{"compound": "Ag3VSe2O2", "space_group": "Cmm2", "method": "ML-r²SCAN and r²SCAN+rVV10", "total (electronic + ionic) dielectric constant": 8.9}
{"compound": "Zn3CdS4", "space_group": "R-3m", "method": "ML-HSEsol", "total (electronic + ionic) dielectric constant": 17.8}
{"compound": "tetragonal Na2HgSe2", "space_group": "I4/mmm", "method": "ML-r²SCAN", "total (electronic + ionic) dielectric constant": 8.0}
{"compound": "monoclinic Sr(SH)2·2H2O", "space_group": "C2/m", "method": "ML-r²SCANh", "total (electronic + ionic) dielectric constant": 6.46}
{"compound": "orthorhombic MgC2O5", "space_group": "Cmcm", "method": "ML-r²SCAN", "total (electronic + ionic) dielectric constant": 4.94}
{"compound": "SrCu2O3", "space_group": "Pmmn", "method": "ML-r²SCAN+U+rVV10, with HSE06's ε∞", "total (electronic + ionic) dielectric constant": 10.4}
{"compound": "monoclinic Cs3TlBr4", "space_group": "P2/c", "method": "ML-r²SCAN and r²SCAN+rVV10", "total (electronic + ionic) dielectric constant": 7.6}
{"compound": "monoclinic Na3Fe3Co4BiF23", "space_group": "C2/c", "method": "ML-r²SCAN+U and HSE06", "total (electronic + ionic) dielectric constant": 8.7}
{"compound": "rhombohedral LaInAs2", "space_group": "R3", "method": "ML-r²SCAN", "total (electronic + ionic) dielectric constant": 25.7}
{"compound": "monoclinic ZrS4", "space_group": "C2/c", "method": "ML-r²SCAN and r²SCAN+rVV10", "total (electronic + ionic) dielectric constant": 8.6}
{"compound": "orthorhombic ZnGaSe2", "space_group": "P2_12_12_1", "method": "ML-r²SCAN and r²SCAN+rVV10", "total (electronic + ionic) dielectric constant": 10.6}
{"compound": "monoclinic CaTe2Se5", "space_group": "P2_1/c", "method": "ML-r²SCAN", "total (electronic + ionic) dielectric constant": 22.0}
{"compound": "rhombohedral DyOF", "space_group": "R-3m", "method": "ML-r²SCAN", "total (electronic + ionic) dielectric constant": 12.2}
{"compound": "monoclinic C5H4CaN2O5", "space_group": "P2_1", "method": "ML-r²SCAN and r²SCAN+rVV10", "total (electronic + ionic) dielectric constant": 5.23}
{"compound": "orthorhombic Sr3Ga4Te9", "space_group": "Cmm2", "method": "ML-r²SCAN0", "total (electronic + ionic) dielectric constant": 12.5}
{"compound": "monoclinic AgBO2", "space_group": "Cc", "method": "ML-HSE", "total (electronic + ionic) dielectric constant": 5.51}
{"compound": "orthorhombic Zn2AlSbO6", "space_group": "Cmc2_1", "method": "ML-r²SCAN", "total (electronic + ionic) dielectric constant": 11.9}
{"compound": "LaC2AtO6", "space_group": "Pna21", "method": "ML-r²SCAN", "total (electronic + ionic) dielectric constant": 11.0}
{"compound": "tetragonal BaBrF", "space_group": "P4/nmm", "method": "ML-r²SCAN and r²SCAN+rVV10", "total (electronic + ionic) dielectric constant": 8.2}
{"compound": "rhombohedral BaGe2O4", "space_group": "R-3", "method": "ML-HSE", "total (electronic + ionic) dielectric constant": 9.7}
{"compound": "monoclinic C9H14O5", "space_group": "P2_1", "method": "ML-r²SCAN", "total (electronic + ionic) dielectric constant": 3.63}
{"compound": "orthorhombic Sr6ThZr2Mn3O15", "space_group": "Ima2", "method": "ML-r²SCAN+U and HSE06", "total (electronic + ionic) dielectric constant": 26.1}
{"compound": "tetragonal Cs2KReO4", "space_group": "I-4", "method": "ML-r²SCAN", "total (electronic + ionic) dielectric constant": 8.6}
{"compound": "RbKAs2S4", "space_group": "C2", "method": "ML-r²SCAN and r²SCAN+rVV10", "total (electronic + ionic) dielectric constant": 7.6}